Learned estimates of DFT results for possibly hypothetical materials:

Q: What does ML-HSE06 + spin-orbit coupling give for the junction between Al₀.₆₂₅Ga₀.₃₇₅As₀.₆₈₇₅P₀.₃₁₂₅ and Ge, pseudomorphic on Si(001) (remark: this method failed a lab check)?
A: The valence band offset ΔEv (positive if lower in the second layer) is -1.16 eV.

Task: estimate the ML model of a learned potential result for melt-quenched amorphous silicon yttrium oxynitride (Si₀.₈Y₀.₂O₁.₀₁N₀.₅₉₃).
Answer: mass per unit volume 3.20 g/cm³

Task: estimate the ML-r2SCAN result for AuAl2 (Cmce).
Answer: ΔHf -0.40 eV atom⁻¹

Task: estimate the ML-r2SCAN result for Sr₄CuSn₈OsPd₆ (P4/mmm).
Answer: estimated electronic band gap 0.00 eV

Task: estimate the ML-r²SCAN+rVV10 result for CuPd(110) on a Ni₂Si(100) substrate (remark: this method failed a lab check).
Answer: work of separation 3.48 J/m2

Q: What does ML-r2SCAN give for Ti2Ga on InGaAs2(001)?
A: The interfacial energy per unit area (γ_int) is 0.23 J/m2.

Task: estimate the ML-r²SCAN with hybrid band edges result for amorphous Si₀.₇Zn₀.₃O₁.₇ in contact with 4H-SiC (remark: a learned potential made the glass; this method failed a lab check).
Answer: conduction band offset (insulator relative to the semiconductor) 1.42 eV

Q: What does ML-r²SCANh give for BaCuNbS₄ (I4̄) (remark: without LO-TO splitting)?
A: The highest optical phonon frequency at Γ is 447 cm^-1.

Q: What does ML-DD-RSH-CAM give for a substitutional N impurity at the O site in LiGaW₂O₈ (P2/c) (remark: further charges may be stable)?
A: The (0/-) CTL above the VBM is 2.91 eV.

Task: estimate the ML model of the study of adsorption in HSE06 (starting from r²SCAN+rVV10's structures) result for a (001) slab of ordered Mg₀.₅Zn₀.₅Ti₂Cu (I4̄m2).
Answer: adsorption energy E_ads of CO calculated with the HSE06 hybrid functional -2.09 eV

Task: estimate the ML-r²SCAN+rVV10 with HSE06 band edges result for a substitutional vanadium impurity at the Zn site in ordered Mg₀.₅Zn₀.₅Te (I4̄2d) (under the most favorable growth conditions for the defect) (remark: further charges may be stable).
Answer: formation energy (EF = Eg/2) 1.18 eV

Task: estimate the ML-r²SCAN+rVV10 with HSE06 band edges result for P-3m1 CaO2H2(0001) on Pa-3 RuS2(100).
Answer: valence band offset ΔEv (positive if lower in the substrate) -0.66 eV

Task: estimate the ML model of the study of adsorption in HSE06+D4 (starting from r²SCAN's structures) result for a (001) slab of MgCo₆Ga₅ (Immm).
Answer: ΔE_ads(CO) at the HSE06-D4 level -2.38 eV

Q: What does ML-r2SCAN give for cupric fluoride (Pbcn)?
A: The electronic part of the relative permittivity (εel) is 3.00.

Q: What does ML-r2SCAN give for the (30-1) surface of Na2Ta3Ti4AlO18 (C2)?
A: The surface energy σ is 1.07 J/m2.

Task: estimate the ML-r²SCAN+rVV10 result for ordered HgZr₀.₇₅Ti₀.₂₅O₃ (Cmm2).
Answer: incompressibility 165 GPa

Q: What does an ML model of a dielectric-dependent hybrid + spin-orbit coupling give for BaHf0.75Ti0.25O3/Ba0.5Sr0.5ZrO3 on LaScO3(001) (remark: this method failed a lab check)?
A: The valence band offset ΔEv (positive if lower in the second layer) is 0.26 eV.

Q: What does ML-r2SCAN give for an amorphous SiO₂/HfO₂ gate stack with 75% Tb–25% Gd oxide dipole layer (remark: a learned potential made the glass; this method failed a lab check; the HfO2 is largely crystalline)?
A: The Vth change is -0.423 V.

Task: estimate the ML-r²SCAN+rVV10 result for melt-quenched amorphous Si₀.₅₈Mg₀.₃₂Al₀.₁Ox (remark: a learned potential made the glass).
Answer: Young's modulus (Y) 87 GPa

Task: estimate the ML-r²SCAN+rVV10 result for a neutral Sr-site vacancy in SrBi₂O₄ (C2/m) (Sr-rich regime).
Answer: formation energy 9.37 eV

Task: estimate the ML-r²SCAN+rVV10 result for Cu₂MgRe₂Cl₁₂ (P2).
Answer: hole effective mass mh* 8.9 m0

Task: estimate the ML-r²SCAN+rVV10 result for the face-centered cubic Au(100)/cubic InSb(110) interface (remark: this method failed a lab check).
Answer: work of separation 1.44 J/m2

Q: What does ML-r2SCAN give for LaAsS4 (I41/acd) (at 300 K)?
A: The kL (no isotope scattering) is 1.82 W/m·K.

Task: estimate the ML-r²SCAN+U result for manganese molybdate (Cmcm) (T = 300 K).
Answer: kL (no isotope scattering) 4.3 W/m·K